These calculated values have been blurred a little, so none is exact.

Within the approximate r2SCAN approximation, the pairing energy (positive = bound) for V_O (q = +2) + V_Zn (q = -1) -> (V_O-V_Zn) (q = +1) for a zinc–oxygen divacancy in zincite (zinc oxide) takes the value 1.46 eV.
Q: What is the approximate r2SCAN+rVV10 with HSE06 band edges valence-band edge of Sb2AsS2 above that of ZnSe for the Sb2AsS2(20-1)/ZnSe(110) heterojunction? A: 2.26 eV.
Approximate HSE06 + SOC | Si0.4375Ge0.5625/Si0.65625Ge0.34375 on Si0.25Ge0.75(001) | valence-band edge of Si0.4375Ge0.5625 above that of Si0.65625Ge0.34375 | -0.07 eV
For the valence-band edge of BiBrTe above that of PtS2 of PtS2 on BiBrTe (remark: this method failed a lab check: barrier for holes), approximate r2SCAN+rVV10 with HSE06 band edges yields 0.8 eV.
Approximate r2SCAN highest transition-state energy among solute hops for V_Ru-mediated Cr_Ru diffusion in hcp ruthenium: 1.01 eV.
The value we adopt for the approximate r2SCAN energy of segregation to the interface from within Si0.75Ge0.25 of Cl as an interstitial at the interface of Si on Si0.75Ge0.25(001) (0.83×10¹⁴ per cm²) (remark: the alloy is an ordered stand-in) is -0.09 eV.
In the case of the complex formed by a Nb substitutional on Zr and a La substitutional on Zr in monoclinic zirconia (P21/c) (remark: the host may rearrange around La_Zr–Nb_Zr(+2)), the transition level ε(+/2+) measured down from the CBM from approximate HSE06 is 5.10 eV.
Property: conduction-band edge of ZrNBr above that of BiITe; system: a ZrNBr/BiITe van der Waals heterostructure; approximate r2SCAN+rVV10 with HSE06 band edges value: -0.1 eV.
The table lists the approximate r2SCAN Q (diffusion) for V_Mo-mediated In_Mo diffusion in bcc molybdenum as 3.15 eV.
For C in the Al matrix (T = 850 K), the segregation energy at the most favorable site expected from approximate r2SCAN is about -0.50 eV.
Next is Au on Si's site next to interstitial Na in diamond cubic Si (Fd-3m), where approximate HSE06 puts the pairing energy (positive = bound) for neutral pair from neutral constituents at 1.5 eV.
Note on P for Si in plane 5 (site 3, with 4 Si as neighbours) at a contact of amorphous Co0.50Si0.50 on Si, sample 2: bulk-to-site segregation energy with approximate r2SCAN (VASP, relaxed) is about -0.21 eV.
Note that the approximate HSE06 + SOC conduction-band edge of In0.125Al0.875N above that of In0.0625Ga0.9375N for a Ga0.9375In0.0625N/Al0.875In0.125N heterostructure on GaN(0001) is about 0.7 eV.
The short answer is that the approximate r2SCAN (VASP, on a learned potential's structure, cutoff ev: 450, mesh ang: 32, semicore: True) per-defect segregation energy for a Σ3(112) GB in Mo with O segregated to the large-volume substitutional site in a 2-fold supercell is about -0.15 eV.
The approximate r2SCAN+rVV10 with HSE06 band edges value of the conduction-band edge of PtSTe above that of ZrSSe for PtSTe on ZrSSe (remark: unreliable, as it has next to no gap) is about 0.87 eV.
The approximate dielectric-dependent hybrid + SOC conduction-band edge of PbHf0.5Ti0.5O3 above that of SrTiO3 for a SrTiO3/PbTi0.5Hf0.5O3 heterostructure on SrTiO3(001) (remark: this method failed a lab check: barrier for electrons) is about 0.39 eV.
For a Ge0.96875Si0.03125/AlP0.4375As0.5625 heterostructure on GaAs(110), approximate HSE06 + SOC gives the valence-band edge of Si0.03125Ge0.96875 above that of AlAs0.5625P0.4375 as 1.46 eV.
Density functional theory with approximate r2SCAN puts the migration barrier in all three dimensions for F migration by the vacancy mechanism in BN (P63/mmc, hexagonal, on N's site, paired with a vacancy of N, charge +3) (remark: r2SCAN's barrier changed by -0.39 eV from the smaller supercell to the larger, so it may not be converged in the cell's size; The guest and the vacancy have formal charges of one sign, so they may repel, and be kept together only by the definition; At the highest saddle the closed shell isn't the lowest electronic state) at 4.41 eV.
